Q: What does ML-DD-RSH-CAM give for a P substitutional on N in Si<sub>3</sub>N<sub>4</sub> (Fd-3m, no. 227) (remark: further charges may be stable)?
A: The E(+1/0) - E<sub>VBM</sub> is 1.82 eV.

Q: What does an ML model of the study of adsorption in HSE06+D4 (starting from r2SCAN's structures) give for the (010) surface of Fe4Ge3Bi5 (Pca21)?
A: The HSE06-D4 E<sub>ad</sub> of O is 0.91 eV.

Task: estimate the ML-r2SCAN+rVV10 result for amorphous Hf66Si34 oxynitride with 41% N (remark: a learned potential made the glass).
Answer: ρ 7.69 g/cc

Task: estimate the ML-HSE06+SOC result for an In<sub>0.3125</sub>Ga<sub>0.6875</sub>As<sub>0.1875</sub>P<sub>0.8125</sub>/In<sub>0.0625</sub>Ga<sub>0.9375</sub>As<sub>0.6875</sub>P<sub>0.3125</sub> heterostructure, strained to GaAs (001) (remark: this method failed a lab check).
Answer: VBO (In<sub>0.3125</sub>Ga<sub>0.6875</sub>As<sub>0.1875</sub>P<sub>0.8125</sub> relative to In<sub>0.0625</sub>Ga<sub>0.9375</sub>As<sub>0.6875</sub>P<sub>0.3125</sub>) -0.23 eV

Q: What does ML-r2SCAN give for SrTi<sub>2</sub>O<sub>5</sub> (C2, no. 5)?
A: The electronic part of the relative permittivity at the r²SCAN level is 4.94.

Task: estimate the ML-r2SCAN result for Mg<sub>20</sub>Mn<sub>3</sub>AlSn<sub>8</sub> (P6<sub>3</sub>mc, no. 186) (remark: without LO-TO splitting).
Answer: highest phonon wavenumber at q = 0 (without LO–TO splitting) 297 1/cm

Q: What does ML-HSE06 give for a Bi-on-P antisite in Al<sub>8</sub>BiP<sub>7</sub> (F-43m, no. 216) (remark: further charges may be stable)?
A: The E(0/-1) - E<sub>VBM</sub> is 1.66 eV.

Q: What does ML-r2SCAN give for P<sub>2</sub>O<sub>5</sub> (P321, no. 150)?
A: The effective mass of electrons is 0.57 m0.

Task: estimate the ML-r2SCAN result for CaY<sub>16</sub>Zn<sub>6</sub>Cu<sub>11</sub> (P4/mmm, no. 123).
Answer: heat of formation -0.26 eV atom⁻¹

Task: estimate the ML-HSE06+SOC result for an InAlSb (In content 18.75%)/In<sub>0.9375</sub>Ga<sub>0.0625</sub>As<sub>0.9375</sub>Sb<sub>0.0625</sub> heterostructure, strained to GaSb (001) (remark: this method failed a lab check).
Answer: VBO (In<sub>0.1875</sub>Al<sub>0.8125</sub>Sb relative to In<sub>0.9375</sub>Ga<sub>0.0625</sub>As<sub>0.9375</sub>Sb<sub>0.0625</sub>) 0.28 eV

Task: estimate the ML-HSE06+SOC result for a GaAsP (P content 25%)/InGaP (In content 56.25%) heterostructure, strained to GaAs (001) (remark: this method failed a lab check).
Answer: CBO (In<sub>0.5625</sub>Ga<sub>0.4375</sub>P relative to GaAs<sub>0.75</sub>P<sub>0.25</sub>) -0.03 eV

Q: What does an ML model of a dielectric-dependent hybrid+SOC give for a Na<sub>0.5</sub>Ag<sub>0.5</sub>TaO<sub>3</sub>/CaHfO<sub>3</sub> heterostructure, strained to PbZr<sub>0.75</sub>Sn<sub>0.25</sub>O<sub>3</sub> (001) (remark: this method failed a lab check)?
A: The CBO (CaHfO<sub>3</sub> relative to Na<sub>0.5</sub>Ag<sub>0.5</sub>TaO<sub>3</sub>) is 2.27 eV.

Task: estimate the ML-r2SCAN result for AgBS<sub>2</sub> (P2<sub>1</sub>, no. 4).
Answer: heat of formation -0.31 eV atom⁻¹

Q: What does ML-r2SCAN+rVV10 give for HTlRuCl<sub>6</sub> (P312, no. 149)?
A: The effective mass of holes is 3.8 m0.

Q: What does ML-r2SCAN give for a neutral Mg vacancy in MgSIr (Imma, no. 74) (μ_Mg at the Mg-rich limit)?
A: The E<sub>form</sub> is 2.03 eV.

Task: estimate the ML-r2SCAN+rVV10 result for the Sn(100)–monolayer GaSe interface.
Answer: work of adhesion W<sub>adh</sub> for rigid separation 0.32 J/m2

Q: What does ML-HSE06+SOC give for GaAs/AlAs0.875P0.125 on Zn0.3125Mg0.6875S(001) (remark: this method failed a lab check)?
A: The VBO (GaAs relative to AlAs<sub>0.875</sub>P<sub>0.125</sub>) is 0.67 eV.

Q: What does ML-r2SCAN give for amorphous W82La18 (remark: a learned potential made the glass)?
A: The ρ is 14.35 g/cc.

Q: What does ML-r2SCAN+rVV10 with HSE06 band edges give for the W(110)/Ta<sub>3</sub>N<sub>5</sub>(011) interface?
A: The n-SBH is 0.26 eV.

Q: What does ML-r2SCAN and HSE06 give for RbNa<sub>2</sub>ZrF<sub>8</sub> (P2/m, no. 10)?
A: The low-frequency dielectric constant is 7.0.

Task: estimate the ML-r2SCAN+rVV10 result for Ia-3 In2O3(110) on Ibam SiS2(010) (remark: this method failed a lab check).
Answer: work per unit area to separate the interface into two free surfaces 0.38 J/m2

Q: What does ML-HSE06 give for the (11-20) face of RaTl<sub>2</sub>Sn<sub>4</sub>O<sub>5</sub> (P6<sub>3</sub>, no. 173) (from the bulk band edges)?
A: The valence band maximum below the vacuum level is 4.66 eV.

Q: What does an ML model of the study of a defect (r2SCAN, against HSE06's band edges, with one trapped carrier's self-interaction removed) give for an Al-on-Mg antisite in MgAl<sub>2</sub>O<sub>4</sub> (Fd-3m, no. 227) (remark: further charges may be stable)?
A: The E<sub>f</sub>(defect) at E<sub>F</sub> = (E<sub>V</sub> + E<sub>C</sub>)/2 for the most favorable chemical potentials is -1.34 eV.

Task: estimate the ML-r2SCAN result for Ca3YZr3N8 (Pm).
Answer: room-temperature resistivity 86 μΩ·cm

Q: What does ML-r2SCAN+D3 give for melt-quenched amorphous Ge<sub>15</sub>Si<sub>39</sub>Te<sub>46</sub> (at.%) (remark: a learned potential made the glass)?
A: The per-atom formation energy is 0.05 eV atom⁻¹.

Q: What does ML-r2SCAN+rVV10 give for BL ZrCl<sub>2</sub>I<sub>2</sub> (remark: this method failed a lab check)?
A: The energy per unit area required to separate the layers is 0.184 J/m2.

Task: estimate the ML-r2SCAN result for orthorhombic RuB<sub>2</sub>.
Answer: average linear thermal expansivity at T = 300 K 4.9 ×10⁻⁶ K⁻¹

Task: estimate the ML-r2SCAN result for the Mg–Sn antisite pair in Mg<sub>2</sub>SnN (R-3m, no. 166) (charge: 0).
Answer: formation energy of a close antisite pair 1.86 eV

Task: estimate the ML-r2SCAN result for the (001) face of SrLaAgTe<sub>3</sub> (Cmcm, no. 63).
Answer: valence band maximum below the vacuum level 5.11 eV

Q: What does ML-r2SCAN give for the (201) surface of KNaNb2S6 (P4/mmm)?
A: The workfunction is 5.17 eV.

Q: What does ML-r2SCAN give for K<sub>2</sub>CuNbS<sub>4</sub> (Fddd, no. 70)?
A: The effective mass of holes is 2.57 m0.

Q: What does an ML model of a dielectric-dependent hybrid+SOC give for the SrHf0.5Ti0.5O3–CaSnO3 heterointerface on BiAl0.25Sc0.75O3(001) (remark: this method failed a lab check)?
A: The CBO (CaSnO<sub>3</sub> relative to SrHf<sub>0.5</sub>Ti<sub>0.5</sub>O<sub>3</sub>) is -0.40 eV.